Pd3Pb2O8 in Pmn21 was studied in ML-r2SCAN+U and PBEsol+U, where its electronic permittivity equals 11.9.
monolayer MoTe2 on NbS2 was studied in ML-r2SCAN+rVV10 with HSE06 band edges (remark: this method failed a lab check), where its electron barrier equals 1.41 eV.
non-crystalline BTeAlON (31.4 at.% B, 8.9 at.% Te, 6.6 at.% Al, 9.6 at.% O and 43.5 at.% N) was studied in ML-r2SCAN+rVV10 (remark: a learned potential made the glass), where its Young's modulus equals 106 GPa.
the (01-1) bismuth magnesium titanate surface in P1 was studied in ML-r²SCAN, where its surface energy equals 0.89 J/m2.
GaAsSb (93.75% Sb)/In0.25Al0.375Ga0.375As0.25Sb0.75 on a (001) AlAs0.75Sb0.25 substrate was studied in ML-HSE06 with spin–orbit coupling (remark: this method failed a lab check), where its electron barrier from the first layer into the second equals -0.02 eV.
Zn4Ag in R-3m was studied in ML-r²SCAN, where its formation energy equals 0.02 eV/atom.
Within ML-r²SCAN, the (010) Sr2BaO3 surface in Immm (from the bulk band edges) is found to have an ionization energy of 3.51 eV.
Within ML-HSE, the (100) surface of NdMnAsO in P4/nmm (from the bulk band edges) (remark: 4f levels left out) is found to have an ionization energy of 4.01 eV.
WMg2O5 in Pna21 was studied in ML-HSE, where its electronic permittivity equals 3.82.
non-crystalline zinc aluminum magnesium oxide (Al/(Zn+Al+Mg) = 0.29, Mg/(Zn+Al+Mg) = 0.28) was studied in ML-r²SCAN (remark: a learned potential made the glass), where its static dielectric constant equals 10.2.
Within ML-r²SCAN, a PdSn4 contact on AlAs(001) is found to have an interface energy of 0.71 J/m².
Within ML-r²SCAN, amorphous Al41W24Ti24Si11 oxynitride with 5% N (remark: a learned potential made the glass) is found to have a static dielectric constant of 10.7.
orthorhombic PtSi(100) with a rock-salt NdS(100) overlayer was studied in ML-r2SCAN+rVV10 (remark: this method failed a lab check), where its work of separation equals 2.10 J/m².
Within an ML model of a dielectric-dependent hybrid with spin–orbit coupling, β-Al0.75In0.5Ga0.75O3/β-(Al0.125Ga0.875)2O3 on a (001) β-In0.25Ga1.75O3 substrate (remark: this method failed a lab check) is found to have a hole barrier from the first layer into the second of 0.01 eV.
Within ML-r2SCAN+rVV10, Sn2Ag3Ce3Na4Cl23 in Pnnm is found to have a predicted band gap of 0.00 eV.
Within ML-HSE06 with spin–orbit coupling, GaSb/InAlAs (6.25% In) on a (001) In0.25Al0.75Sb substrate (remark: this method failed a lab check) is found to have a hole barrier from the first layer into the second of 0.70 eV.